Estimated by a model fitted to DFT

At the surrogate HSE06 level, iron in place of one aluminum atom beside a Br_O substitution in α-Al2O3 (space group R-3c) shows a binding energy of the pair in charge state -3 of 1 eV.

At the ML-predicted HSE06 level, Nb on Zr's site next to Nb on Zr's site in monoclinic ZrO2 (space group P21/c) shows a reaction energy gain for Nb_Zr(+1) + Nb_Zr(+1) → Nb_Zr–Nb_Zr(+2) of -0.08 eV.

According to estimated HSE06, substitutional Li on the Hf site paired with substitutional Al on the Hf site at nearest-neighbour distance in HfZrO4 (space group Pc) (an ordered alloy) has a binding energy (positive if they attract) (Al_Hf(0) + Li_Hf(0) → Al_Hf–Li_Hf(0)) of 1.44 eV.

According to estimated HSE06, an extra Na atom between lattice sites paired with the As-on-O substitution at nearest-neighbour distance in quartz-type GeO2 has a binding energy, neutral complex from neutral partners of 3.23 eV.

According to ML-HSE06, the Cr interstitial directly beside Zr at a site normally held by Si in α-quartz SiO2 has a binding energy (positive if they attract) (Fermi level at the valence band's top) of 0.41 eV.

According to ML-predicted HSE06, a nearest-neighbor pair of I replacing a N atom and a Br atom occupying a N site in β-Si3N4 (space group P63/m) has a binding energy, neutral complex from neutral partners of 0.5 eV.

At the surrogate HSE06 level, interstitial F next to interstitial H in In0.5Ga0.5As, with In and Ga in alternate (001) planes (the real alloy is mostly random) shows a binding energy (positive if they attract) (Fermi level at the valence band's top) of 0.53 eV.

According to ML-HSE06, a nearest-neighbor pair of an extra, interstitial O atom and a H_Si substitution in diamond cubic Si (space group Fd-3m) has a pair binding energy at total charge -1 of 0.95 eV.

According to surrogate HSE06, the As_Hf-Ta_Hf complex in polar orthorhombic HfO2 has a charge-conserving binding energy for As_Hf(-3) + Ta_Hf(-3) → As_Hf–Ta_Hf(-6) of -0.51 eV.

At the surrogate HSE06 level, N on O's site next to interstitial C in anatase TiO2 shows a binding energy (positive if they attract) (N_O(-1) + C_i(+4) → N_O–C_i(+3)) of 1.48 eV.

At the surrogate HSE06 level, a nearest-neighbor pair of N on the P site and substitutional Ga on the P sublattice in zinc-blende InP (space group F-43m) shows a binding energy of the complex formed via Ga_P(+1) + N_P(0) → Ga_P–N_P(+1) of 0.4 eV.

At the surrogate HSE06 level, the 1NN complex of the Si_Ga substitutional defect with Nb at a site normally held by Zn in crystalline InGaZnO4, with Ga and Zn ordered in rows shows a binding energy in the neutral charge state of -0.19 eV.